Estimates, from a fitted model

# ML-estimated band gap [electron-volts]; ML-estimated atomic volume [Å^3]; ML-estimated thermal conductivity [W m⁻¹ K⁻¹]; ML-estimated Debye θ [K]; ML-estimated modulus of elasticity [GPa]
Gd1.85Fe0.15O3 = 4.24 14.96 3.4 390 158
EuSiTe3 = 1.12 32.7 0.9 160 36.0
rubidium lutetium oxide RbLuO₃ = 4.01 16.04 2.3 280 93
copper zinc oxide Cu₁.₇₄Zn₀.₂₆O = 2.00 12.75 2.4 220 42.9
Ti₀.₆Si₀.₄O₂ = 3.63 11.56 5.2 680 198
La2ZnS4 (I-43d) = 2.76 23.1 1.5 290 81
Lu2CuSiB4O12 = 3.52 10.09 4.3 550 184
Al10O24Se3 = 5.71 10.67 7.1 690 212
AsSiPt = 0.78 16.80 11 370 200
strontium titanium hafnium oxide Sr₃Ti₂HfO₉ = 3.32 12.50 4.8 490 258
Li₃WClO₄ = 5.19 13.80 2.1 330 58
barium gallium telluride BaGa₂Te₄ (I4/mcm) = 1.31 34.4 1.1 170 37.0
Li5AlSi6O16 = 7.87 11.63 3.7 650 112
mercury gallium telluride HgGa₂Te₄ = 1.30 31.0 1.3 180 46.5
K6Ta2.04Nb1.96S25 = 1.97 24.8 0.9 210 27.8
KLaP₄O₁₂ = 7.82 13.77 2.4 420 70
gallium iodide Ga₃I₈ = 3.02 40.9 1.1 110 15.1
Cs3Sb1.04Bi0.96I9 = 1.81 46.5 0.23 110 17.0
yttrium lutetium oxide Y₁.₂Lu₀.₈O₃ (R-3c) = 5.72 14.44 6.2 430 190
Li₂Al₅Sn₃As₃Se₇ = 1.60 23.5 1.5 260 59
barium yttrium oxide BaY₂O₄ = 5.22 15.62 2.6 430 158
Ge₂.₉₈Fe₀.₀₂Ru₂ = 0.34 14.86 4.7 420 225
Cu₃BS₃ = 2.14 15.65 1.6 270 64
PtSe₅Sm₂ = 0.82 22.7 1.5 230 89
Sr3ZrGe2O9 = 4.95 13.87 2.8 480 160
RbRe₃S₄Cl₂ = 2.06 23.9 1.8 160 33.0
barium cadmium selenide BaCdSe₂ = 2.29 29.9 0.9 200 51
sodium iron cobalt oxide Na₀.₉₈Fe₀.₄Co₀.₆O₂ = 1.53 10.11 7.2 550 190
InAgSO = 1.80 17.27 1.5 230 70
strontium aluminum phosphide Sr₃AlP₃ = 1.58 26.7 1.6 310 73
NaW2O6 = 3.00 12.75 5.1 390 154
gallium tin telluride Ga₄SnTe₃ = 0.80 28.3 2.7 210 55